Machine-learning estimates, not calculations

compound; symmetry; system; functional; remark; result
β-Si3N4; P63/m; interstitial O atom adjacent to Fe at an interstitial site; surrogate HSE06; shallow levels aren't counted; E(+1/0) − E_VBM 1.66 eV
zinc-blende ZnSe; -; complex of W substituting for Zn and Li occupying one Zn site at nearest-neighbour separation; estimated HSE06; -; binding energy for E_F pinned at mid-gap 0.7 eV
BN; P63/mmc; +1 state of interstitial K, hexagonal; ML-HSE06; -; energy barrier for diffusion (excluding formation) 0.33 eV
hexagonal La2O3; P-3m1; complex of substitutional Nb on the La sublattice and substitutional Sr on the La sublattice; ML-predicted HSE06; -; binding energy of the complex formed via Nb_La(+1) + Sr_La(-1) → Nb_La–Sr_La(0) 0.3 eV
monoclinic ZrO2; -; nearest-neighbour pair of the La-on-Zr substitution and Be on the Zr sublattice; estimated HSE06; shallow levels aren't counted; location of ε(0/-1) above the valence band edge 1.01 eV
wurtzite ZnO; -; magnesium replacing a zinc atom next to an iron interstitial; ML-predicted HSE06; -; energy lowering upon pairing, Mg_Zn(0) + Fe_i(+1) → Mg_Zn–Fe_i(+1) 0.03 eV
Si2N2O; Cmc21; C substituting for N adjacent to Ta at a site normally held by Si; surrogate HSE06; -; binding energy (positive if they attract) (Fermi level at mid-gap) 1.37 eV
θ-Al2O3; -; V_Al vacancy beside substitutional C on the Al sublattice; ML-HSE06; shallow levels aren't counted; -1/-2 thermodynamic level (from VBM) 1.97 eV
MoS2; -; Re atom at an interstitial site [+1], bulk 2H; ML-r2SCAN; -; migration barrier 1.42 eV
monoclinic Ga2O3; -; V_Ga-O_i pair; ML-predicted HSE06; -; stabilization energy of the pair in v_Ga(+1) + O_i(+1) → v_Ga–O_i(+2) 1.82 eV
zinc-blende AlAs; F-43m; vacancy on the As site paired with interstitial K; surrogate HSE06; -; binding energy in the neutral charge state 1.97 eV
cubic Y2O3; Ia-3; calcium at an yttrium site next to selenium replacing an oxygen atom; surrogate HSE06; -; binding energy (positive if they attract) (Ca_Y(-1) + Se_O(+2) → Ca_Y–Se_O(+1)) 1.17 eV
monoclinic HfO2; -; first-neighbour pair formed by a vacant Hf site and Al on the Hf sublattice; ML-predicted HSE06; shallow levels aren't counted; transition level above valence band (-1/-3) 2.05 eV
α-quartz SiO2; -; Ba_Si-C_O complex; surrogate HSE06; -; binding energy (positive if they attract) (Ba_Si(-2) + C_O(0) → Ba_Si–C_O(-2)) 0.62 eV
bulk 2H-WS2; -; nearest-neighbour pair of the K interstitial and the C_i defect; surrogate HSE06; -; charge-neutral pair binding energy 1.17 eV
4H-SiC; -; vacant Si site as a nearest neighbour of an interstitial Cu atom; ML-HSE06; -; binding energy (positive if they attract) (v_Si(-2) + Cu_i(+1) → v_Si–Cu_i(-1)) 3.82 eV